Q: What does ML-r2SCAN with HSE06's shift give for amorphous Si19Sb33Te28Se20 (at.%) (remark: a learned potential made the glass; this method failed a lab check)?
A: The predicted E_Tauc is 0.87 eV.

Task: estimate the ML-r2SCAN with HSE06's shift result for amorphous Sb72Zr28 oxynitride with 19% N (remark: a learned potential made the glass; this method failed a lab check).
Answer: predicted E_Tauc 3.15 eV

Task: estimate the ML-r2SCAN with HSE06's shift result for amorphous Nb37Te39Se16S8 (at.%) (remark: a learned potential made the glass; this method failed a lab check).
Answer: predicted E_Tauc 1.51 eV

Q: What does ML-r2SCAN with HSE06's shift give for amorphous Ga48Zr4Te43S5 (at.%) (remark: a learned potential made the glass; this method failed a lab check)?
A: The predicted E_Tauc is 1.08 eV.

Q: What does ML-r2SCAN with HSE06's shift give for amorphous In67Si21La12 oxide (remark: a learned potential made the glass; this method failed a lab check)?
A: The predicted E_Tauc is 3.09 eV.

Q: What does ML-r2SCAN with HSE06's shift give for amorphous Ga6As18Se76 (at.%) (remark: a learned potential made the glass; this method failed a lab check)?
A: The predicted E_Tauc is 1.46 eV.

Task: estimate the ML-r2SCAN with HSE06's shift result for amorphous Ge67Sb10S23 (at.%) (remark: a learned potential made the glass; this method failed a lab check).
Answer: predicted E_Tauc 0.39 eV

Q: What does ML-r2SCAN with HSE06's shift give for amorphous Ta80Fe14Zr6 oxide (remark: a learned potential made the glass; this method failed a lab check)?
A: The predicted E_Tauc is 4.51 eV.

Q: What does ML-r2SCAN with HSE06's shift give for amorphous Y0.9Si0.1O1.29N0.18 (remark: a learned potential made the glass; this method failed a lab check)?
A: The predicted E_Tauc is 3.94 eV.

Task: estimate the ML-r2SCAN with HSE06's shift result for amorphous Sn50Te35Se15 (at.%) (remark: a learned potential made the glass; this method failed a lab check).
Answer: predicted E_Tauc 0.48 eV

Task: estimate the ML-r2SCAN with HSE06's shift result for amorphous Te0.61P0.39O1.17N0.69 (remark: a learned potential made the glass; this method failed a lab check).
Answer: predicted E_Tauc 2.91 eV

Q: What does ML-r2SCAN with HSE06's shift give for amorphous Ti44Al35Zn14Hf7 oxide (remark: a learned potential made the glass; this method failed a lab check)?
A: The predicted E_Tauc is 4.25 eV.

Q: What does ML-r2SCAN with HSE06's shift give for amorphous Sb16Se70Te14 (remark: a learned potential made the glass; this method failed a lab check)?
A: The predicted E_Tauc is 1.00 eV.

Task: estimate the ML-r2SCAN with HSE06's shift result for amorphous Bi2O3–Al2O3 (54 mol% Bi2O3, 46 mol% Al2O3) (remark: a learned potential made the glass; this method failed a lab check).
Answer: predicted E_Tauc 3.51 eV

Q: What does ML-r2SCAN with HSE06's shift give for amorphous (CaO)0.538(HfO2)0.363(Al2O3)0.099 (remark: a learned potential made the glass; this method failed a lab check)?
A: The predicted E_Tauc is 5.50 eV.

Task: estimate the ML-r2SCAN with HSE06's shift result for amorphous Ta2O5–SnO2 (72.4 mol% Ta2O5, 27.6 mol% SnO2) (remark: a learned potential made the glass; this method failed a lab check).
Answer: predicted E_Tauc 4.54 eV

Q: What does ML-r2SCAN with HSE06's shift give for amorphous Ta83Si11Zr6 oxide (remark: a learned potential made the glass; this method failed a lab check)?
A: The predicted E_Tauc is 4.75 eV.

Q: What does ML-r2SCAN with HSE06's shift give for amorphous (WO3)0.605(In2O3)0.163(GeO2)0.233 (remark: a learned potential made the glass; this method failed a lab check)?
A: The predicted E_Tauc is 4.17 eV.

Task: estimate the ML-r2SCAN with HSE06's shift result for amorphous Mg40Al38Si17Ni5 oxide (remark: a learned potential made the glass; this method failed a lab check).
Answer: predicted E_Tauc 5.10 eV

Q: What does ML-r2SCAN with HSE06's shift give for amorphous Al0.53La0.31W0.16O0.76N0.65 (remark: a learned potential made the glass; this method failed a lab check)?
A: The predicted E_Tauc is 3.57 eV.

Q: What does ML-r2SCAN with HSE06's shift give for amorphous La46Hf19Se35 (at.%) (remark: a learned potential made the glass; this method failed a lab check)?
A: The predicted E_Tauc is 2.52 eV.

Task: estimate the ML-r2SCAN with HSE06's shift result for amorphous Ta11As26Te63 (at.%) (remark: a learned potential made the glass; this method failed a lab check).
Answer: predicted E_Tauc 0.80 eV

Task: estimate the ML-r2SCAN with HSE06's shift result for amorphous Al2O3–La2O3 (64 mol% Al2O3, 36 mol% La2O3) (remark: a learned potential made the glass; this method failed a lab check).
Answer: predicted E_Tauc 5.91 eV

Task: estimate the ML-r2SCAN with HSE06's shift result for amorphous (Nb2O5)0.47(B2O3)0.35(Al2O3)0.11(P2O5)0.07 (remark: a learned potential made the glass; this method failed a lab check).
Answer: predicted E_Tauc 4.39 eV